ML-DFT-r2SCAN predicts that ScPd/GaP(100) has a specific interfacial energy of -0.1 J/m². ML-DFT-r2SCAN predicts that Zr3In/AlGaSb2(001) has a specific interfacial energy of 0.0 J/m². ML-r²SCAN+rVV10 predicts that Pb(111) on Sr-ended SrHfO3(010) (orthorhombic perovskite structure) (remark: this method failed a lab check) has an ideal work of separation of 0.5 J/m². ML-r²SCAN on a learned potential's paths gives Zr migration by the interstitial mechanism in TlPbZrNbO6 (R3m) (charge: 2, path: the easiest) a migration barrier of 1.4 eV.